Machine-learning estimates, not calculations

TiSb2(101) with a TmIn3(100) overlayer / surrogate r2SCAN+rVV10 / work of separation 1.69 J/m2
Cu3AsS4(110) with a FeAs2(010) overlayer / surrogate r2SCAN+rVV10 / work of separation 0.76 J/m2
Pm-3m TiIr3(100) on Fm-3m La(110) / surrogate r2SCAN+rVV10 / work of separation 3.87 J/m2
CuPd(110)/TiC(001) (rock salt structure) / surrogate r2SCAN+rVV10 (remark: this method has passed no lab check, and failed one on pairs that react) / work of separation 2.67 J/m2
KMgF3(110) with a ZrOS(110) overlayer / surrogate r2SCAN+rVV10 / work of separation 1.13 J/m2
VB(010) with a V3Sb(100) overlayer / surrogate r2SCAN+rVV10 / work of separation 5.17 J/m2
YGe(111) with a FePt(101) overlayer / surrogate r2SCAN+rVV10 / work of separation 2.76 J/m2
R-3m Bi(01-12) on F-43m ScPtSb(110) / surrogate r2SCAN+rVV10 (remark: this method failed a lab check: work of separation) / work of separation 1.2 J/m2
TiTe2(0001) with a Mo2N(100) overlayer / surrogate r2SCAN+rVV10 / work of separation 1.13 J/m2
Cu(001)/Si-ended Mo5Si3(110) (W5Si3 structure) / surrogate r2SCAN+rVV10 (remark: this method has passed no lab check, and failed one on pairs that react) / work of separation 3.18 J/m2
cubic HfO2(110) with a Ra(110) overlayer / surrogate r2SCAN+rVV10 (remark: this method failed a lab check: work of separation) / work of separation 1.01 J/m2
Zr(0001)/O-ended PdCoO2(0001) (delafossite structure) / surrogate r2SCAN+rVV10 (remark: this method has passed no lab check, and failed one on pairs that react) / work of separation 6.07 J/m2
Bi2Ru2O7(100) with a TiSe(10-10) overlayer / surrogate r2SCAN+rVV10 / work of separation 0.79 J/m2
Ta(110) with a Ti3Al(10-10) overlayer / surrogate r2SCAN+rVV10 / work of separation 4.24 J/m2
Cu2CdSnS4(001) with a Rb2Se(110) overlayer / surrogate r2SCAN+rVV10 / work of separation 0.72 J/m2
SrTl(111) with a TaN(10-11) [P-6m2] overlayer / surrogate r2SCAN+rVV10 / work of separation 2.29 J/m2